According to ML-r2SCAN, YAl6BiB2O(001) surface (P4/nmm, #129) has a work function of 4.11 eV.